All values below are estimates from a machine-learned model of what the named method would give, not calculations or measurements. Some random noise has been added.

Density functional theory with ML-HSE06 puts the pair dissociation energy (energy needed to split the neutral pair into isolated neutral defects) for interstitial Mn as a nearest neighbour of the V_B defect in bulk hexagonal BN at 8.39 eV.
Within ML-HSE06, the defect-pair binding energy (all species neutral, positive for attraction) for C substituting for N directly beside substitutional Hf on the B site in bulk hexagonal BN comes to 3.30 eV.
ML-HSE06 puts the neutral-state binding energy for the first-neighbour pair formed by interstitial Fe and an extra Ru atom between lattice sites in wurtzite AlN at 1.16 eV.
For the pairwise binding energy of substitutional Au and Au at an interstitial site in adjacent positions in the Ge (Fd-3m) lattice (remark: all defects neutral), ML-HSE06 yields about 1.4 eV.
